Values estimated by a neural network

Crystal, Space group, System, Functional, Tensile surface stress averaged over directions [N/m]
Mg2Al2Te5(0001) surface, "P-3m1, no. 164", -, ML-r2SCAN+rVV10, 0.05
Li2BeSnS4(110) surface, "I-42m, no. 121", -, ML-r²SCAN, 0.18
CdAl2S4, Fd-3m, (311) surface, ML-r²SCAN, 0.41
Rb3SmAs2S8(11-1) surface, "P21, no. 4", -, ML-r2SCAN+rVV10, 0.15
Sn7P6RuO29(11-1) surface, "C2/m, no. 12", -, ML-r²SCAN, 0.84
ZrCoIr(110) surface, "F-43m, no. 216", -, ML-r²SCAN, 2.21
K2ReAlCl5(110) surface, "Pnma, no. 62", -, ML-r2SCAN+rVV10, 0.01
AgGaTe2, P-1, (01-1) surface, ML-r2SCAN+rVV10, 0.29
Sr3CoSi3(010) surface, "C2/m, no. 12", -, ML-r²SCAN, 0.69
MgZnSn, F-43m, (100) surface, ML-r²SCAN, 0.42
Sc3Cu2Zn3, Cmcm, (010) surface, ML-r²SCAN, 0.53
Rh3Sn2Te2(0001) surface, "R-3m, no. 166", -, ML-r²SCAN, 1.72
ZnCeAsS6, P-31c, (0001) surface, ML-r²SCAN, 0.09
Ir2In2Bi(0001) surface, "P-3m1, no. 164", -, ML-r²SCAN, 2.77
GdMg(101) surface, "I41/amd, no. 141", -, ML-r²SCAN, 0.57
La3AlFe3CoPd5, Cmmm, (131) surface, ML-r²SCAN, 0.96